Estimates for ideal, clean interfaces

At the estimated r2SCAN+rVV10 level, Au(100) [Fm-3m]/NbAs(103) [I41md] shows a work of separation of 1.88 J/m². At the estimated r2SCAN+rVV10 level, Zn(0001) on Ta-terminated TaB2(0001) (remark: this method has passed no lab check, and failed one on pairs that react) shows a work of separation of 3.36 J/m². At the estimated r2SCAN+rVV10 level, I4/mcm KInTe2(211) on I4/mmm CaO2(001) shows a work of separation of 0.32 J/m². According to estimated r2SCAN+rVV10, Pd3S(001) [Cmcm]/ThN(100) [Fm-3m] has a work of separation of 3.14 J/m². At the estimated r2SCAN+rVV10 level, CaAgAs(10-10) [P-62m]/Mg2Sn(111) [Fm-3m] shows a work of separation of 1.28 J/m². At the estimated r2SCAN+rVV10 level, LaMg3(111) [Fm-3m]/CaGe2O5(010) [P-1] (remark: this method failed a lab check: work of separation) shows a work of separation of 2.15 J/m². At the estimated r2SCAN+rVV10 level, Rb2Se(111) [Fm-3m]/SiSe2(100) [Ibam] shows a work of separation of 0.18 J/m². At the estimated r2SCAN+rVV10 level, BaMoO3(100) [Pm-3m]/Bi(0001) [R-3m] shows a work of separation of 0.8 J/m². At the estimated r2SCAN+rVV10 level, Ti(0001) on MoO3(100) (remark: this method failed a lab check: a work of adhesion's change between two substrates) shows a work of separation of 4.89 J/m². At the estimated r2SCAN+rVV10 level, OsAl2(001) [I4/mmm]/LiBr(100) [Fm-3m] shows a work of separation of 0.33 J/m². At the estimated r2SCAN+rVV10 level, Co(0001) [P63/mmc]/YPtSb(110) [F-43m] (remark: this method failed a lab check: work of separation) shows a work of separation of 2.61 J/m². According to estimated r2SCAN+rVV10, Ni(111) on Mg-terminated KMgF3(001) (remark: this method failed a lab check: a work of adhesion's change between two substrates) has a work of separation of 0.59 J/m². According to estimated r2SCAN+rVV10, TmTl(110) [Pm-3m]/Pd2B(010) [Pnnm] has a work of separation of 2.83 J/m². According to estimated r2SCAN+rVV10, ThN(110) [Fm-3m]/LaAlO3(110) [Pm-3m] (remark: this method failed a lab check: work of separation) has a work of separation of 2.61 J/m². According to estimated r2SCAN+rVV10, Fe(111) [Im-3m]/Ta5N6(0001) [P63/mcm] has a work of separation of 2.68 J/m². At the estimated r2SCAN+rVV10 level, Fdd2 Au2O3(100) on P63/mmc MoS2(0001) shows a work of separation of 0.46 J/m². At the estimated r2SCAN+rVV10 level, P42/nmc HfO2(001) on R3m Sb2TeSe2(0001) shows a work of separation of 0.3 J/m². At the estimated r2SCAN+rVV10 level, Na(110) on VN(110) (remark: this method has passed no lab check, and failed one on pairs that react) shows a work of separation of 1.51 J/m². According to estimated r2SCAN+rVV10, Ni3Sn4(100) [C2/m]/TaN(11-20) [P-6m2] has a work of separation of 3.71 J/m². At the estimated r2SCAN+rVV10 level, PrPt2(100) [Fd-3m]/Ba3SnO(100) [Pm-3m] shows a work of separation of 2.24 J/m². According to estimated r2SCAN+rVV10, Cu3Au(111) on polar orthorhombic hafnia-structured HfO2(110) (remark: this method failed a lab check: a work of adhesion's change between two substrates) has a work of separation of 1.32 J/m². According to estimated r2SCAN+rVV10, MgGeP2(100) [I-42d]/CrN(100) [Fm-3m] has a work of separation of 1.01 J/m². According to estimated r2SCAN+rVV10, Fm-3m VN(100) on I-4 Zr3Te(100) has a work of separation of 2.25 J/m². According to estimated r2SCAN+rVV10, CoSn2(100) [I4/mcm]/GaN(10-10) [P63mc] (remark: this method failed a lab check: work of separation) has a work of separation of 1.23 J/m².